interface of β-(Al₀.₆₂₅Ga₀.₃₇₅)₂O₃ with β-Al₀.₅In₀.₂₅Ga₁.₂₅O₃ grown on β-AlGaO₃(001) | an ML model of a dielectric-dependent hybrid+SOC (remark: this method failed a lab check) | valence band offset of β-Al₁.₂₅Ga₀.₇₅O₃ with respect to β-Al₀.₅In₀.₂₅Ga₁.₂₅O₃ -0.32 eV